* Ge27Se29Si23Te21 glass: ML-r2SCAN+rVV10 (remark: a learned potential made the glass) mean coordination number ⟨r⟩ 3.0
* non-crystalline B3Ca74Ti23: ML-DFT (r2SCAN) (remark: a learned potential made the glass) mean coordination number ⟨r⟩ 12.1
* non-crystalline B20Ni74P6: ML-DFT (r2SCAN) (remark: a learned potential made the glass) mean coordination number ⟨r⟩ 11.7
* non-crystalline Cu69Si31: ML-DFT (r2SCAN) (remark: a learned potential made the glass) mean coordination number ⟨r⟩ 11.4
* Ge61Se16Te23 glass: ML-r2SCAN+rVV10 (remark: a learned potential made the glass) mean coordination number ⟨r⟩ 3.2
* amorphous Fe84Ni7Al9: ML-DFT (r2SCAN) (remark: a learned potential made the glass) mean coordination number ⟨r⟩ 12.6
* Al55Se20Te25 glass: ML-r2SCAN+rVV10 (remark: a learned potential made the glass) mean coordination number ⟨r⟩ 4.0
* non-crystalline Co72P11Sr17: ML-DFT (r2SCAN) (remark: a learned potential made the glass) mean coordination number ⟨r⟩ 11.1
* amorphous Mo70Nb20Co10: ML-DFT (r2SCAN) (remark: a learned potential made the glass) mean coordination number ⟨r⟩ 12.9
* As23S23Sb29Sn25 glass: ML-r2SCAN+rVV10 (remark: a learned potential made the glass) mean coordination number ⟨r⟩ 3.1
* As33Se46Sn21 glass: ML-r2SCAN+rVV10 (remark: a learned potential made the glass) mean coordination number ⟨r⟩ 2.7
* non-crystalline Si31Ti69 (2.896 g/cm3): ML-r2SCAN+rVV10 (remark: a learned potential made the glass; the potential biases the coordination) mean coordination number ⟨r⟩ 8.8